Surrogate-model predictions

ML-predicted HSE06 gives interstitial W diffusion in InGaAs2 (space group P-4m2) (ordered zinc-blende, charge +3) an activation energy for migration of 1.41 eV. ML-estimated HSE06 gives vacancy-mediated beryllium diffusion in HfO2 (space group Pca21) (polar orthorhombic, on Hf's site, paired with a vacancy of Hf, charge -6) a long-range migration barrier of 1.98 eV. ML-predicted HSE06 predicts that Be substituting for Mo directly beside Y occupying one Mo site in bulk 2H-MoS2 has a binding energy (attraction positive) for Be_Mo(0) + Y_Mo(-1) → Be_Mo–Y_Mo(-1) of 1.32 eV. ML-HSE06 gives the P_Y-Zr_Y pair in cubic Y2O3 a defect-pair binding energy for P_Y(0) + Zr_Y(+1) → P_Y–Zr_Y(+1) of 0.43 eV. ML-estimated HSE06 gives a nearest-neighbor pair of Zr at a Ga site and P on the Ga site in beta-Ga2O3 (space group C2/m) (remark: shallow levels aren't counted) a E(+3/+1) − E_VBM of 3.23 eV. surrogate r2SCAN predicts that Fe migration by the vacancy mechanism in ZnTe (space group F-43m) (zinc-blende, on Zn's site, paired with a vacancy of Zn, charge +1) has a hopping barrier for long-range diffusion of 1.54 eV. ML-predicted HSE06 predicts that F on N's site next to P on N's site in cubic BN (remark: shallow levels aren't counted) has a thermodynamic charge transition level (+1/0) from the valence band of 3.6 eV. surrogate HSE06 predicts that F on N's site next to interstitial N in wurtzite GaN has a pair binding energy (F_N(+2) + N_i(0) → F_N–N_i(+2)) of 0.75 eV. ML-estimated HSE06 predicts that the La_B-Li_B complex in cubic BAs (space group F-43m) has a binding energy (positive if they attract) (La_B(0) + Li_B(-1) → La_B–Li_B(-1)) of 0.55 eV. ML-predicted HSE06 predicts that a complex of rhenium at a tungsten site and tantalum on the tungsten site in 2H-WSe2 (space group P63/mmc) has a binding energy (positive if they attract) (between neutral defects) of 1.46 eV. estimated HSE06 predicts that Sn on the Ga sublattice as a nearest neighbour of one W atom in place of a host Ga atom in zinc-blende GaAs has a pair binding energy for a Fermi level at mid-gap of -0.17 eV. surrogate HSE06 predicts that Be occupying one Ga site adjacent to Fe on the Zn sublattice in crystalline InGaZnO4, with Ga and Zn ordered in rows (remark: shallow levels aren't counted) has a E(+1/0) − E_VBM of 0.57 eV.